Estimates, from a fitted model

Er2Tc2O7 (erbium technetium oxide) | ML-estimated incompressibility | 170 GPa

As discussed, the ML-estimated incompressibility of ZnI (zinc iodide) is 21.3 GPa.